Task: estimate the ML-PBEsol result for V6N5 (#151).
Answer: electron-phonon resistivity at 300 K 65 μΩ·cm

Q: What does ML-PBEsol give for LiMoN2 (#160)?
A: The electron-phonon resistivity at 300 K is 64 μΩ·cm.

Q: What does ML-PBEsol give for U12Ta6N17 (#65)?
A: The electron-phonon resistivity at 300 K is 79 μΩ·cm.

Q: What does ML-r2SCAN give for YSc8GaPd5 (#1)?
A: The electron-phonon resistivity at 300 K is 117 μΩ·cm.

Task: estimate the ML-PBEsol result for Ta3Nb2V10S20 (#12).
Answer: electron-phonon resistivity at 300 K 232 μΩ·cm

Q: What does ML-r2SCAN give for SrNiSn (P-62m)?
A: The electron-phonon resistivity at 300 K is 55 μΩ·cm.

Q: What does ML-r2SCAN give for Ag2AlGe (#194)?
A: The electron-phonon resistivity at 300 K is 14 μΩ·cm.

Task: estimate the ML-PBEsol+SOC result for Pb2Sb (I4/mmm).
Answer: electron-phonon resistivity at 300 K 32 μΩ·cm

Q: What does ML-r2SCAN give for YCu2Si2 (#156)?
A: The electron-phonon resistivity at 300 K is 11 μΩ·cm.

Q: What does ML-r2SCAN give for Ti4GeN3 (#2)?
A: The electron-phonon resistivity at 300 K is 42 μΩ·cm.

Q: What does ML-PBEsol give for SrCaNi4 (F-43m)?
A: The electron-phonon resistivity at 300 K is 24 μΩ·cm.

Q: What does ML-PBEsol+SOC give for CaLa3Co3Bi9 (#123)?
A: The electron-phonon resistivity at 300 K is 55 μΩ·cm.

Task: estimate the ML-r2SCAN result for Mg2TiPd4Au7 (#225).
Answer: electron-phonon resistivity at 300 K 20 μΩ·cm

Q: What does ML-PBEsol give for Nb4CuGe (I422)?
A: The electron-phonon resistivity at 300 K is 48 μΩ·cm.

Q: What does ML-PBEsol give for Sc2FeRh5B2 (#127)?
A: The electron-phonon resistivity at 300 K is 35 μΩ·cm.

Q: What does ML-PBEsol give for Ti2NbV (#225)?
A: The electron-phonon resistivity at 300 K is 76 μΩ·cm.

Task: estimate the ML-r2SCAN result for La2TiN2 (#164).
Answer: electron-phonon resistivity at 300 K 47 μΩ·cm

Q: What does ML-r2SCAN give for SrCuZnAl3 (P-6m2)?
A: The electron-phonon resistivity at 300 K is 13 μΩ·cm.

Task: estimate the ML-r2SCAN result for LaCu (#63).
Answer: electron-phonon resistivity at 300 K 53 μΩ·cm

Q: What does ML-PBEsol+SOC give for La4Ta4As2SeN7 (#164)?
A: The electron-phonon resistivity at 300 K is 77 μΩ·cm.

Task: estimate the ML-PBEsol result for NiPtCuIn (#216).
Answer: electron-phonon resistivity at 300 K 7 μΩ·cm

Q: What does ML-r2SCAN give for Sc4P3Se (Cmmm)?
A: The electron-phonon resistivity at 300 K is 15 μΩ·cm.

Task: estimate the ML-r2SCAN result for Ca2CoSi3 (#44).
Answer: electron-phonon resistivity at 300 K 44 μΩ·cm

Q: What does ML-r2SCAN give for PbTiSe2 (#166)?
A: The electron-phonon resistivity at 300 K is 53 μΩ·cm.

Q: What does ML-PBEsol+SOC give for Sc2ZrN (#65)?
A: The electron-phonon resistivity at 300 K is 36 μΩ·cm.

Task: estimate the ML-PBEsol+SOC result for Y3CSe2 (Fddd).
Answer: electron-phonon resistivity at 300 K 32 μΩ·cm

Task: estimate the ML-PBEsol result for ZrPdIn (#194).
Answer: electron-phonon resistivity at 300 K 38 μΩ·cm

Task: estimate the ML-r2SCAN result for Ca3Ac3Mg2O2 (#12).
Answer: electron-phonon resistivity at 300 K 75 μΩ·cm

Q: What does ML-r2SCAN give for Sc3AlC3 (Pmma)?
A: The electron-phonon resistivity at 300 K is 27 μΩ·cm.

Task: estimate the ML-r2SCAN result for HfNi4Al3 (#166).
Answer: electron-phonon resistivity at 300 K 26 μΩ·cm

Task: estimate the ML-PBEsol+SOC result for BaSrIn4Ir2 (#38).
Answer: electron-phonon resistivity at 300 K 40 μΩ·cm

Q: What does ML-r2SCAN give for ZrNbN (P4/nmm)?
A: The electron-phonon resistivity at 300 K is 23 μΩ·cm.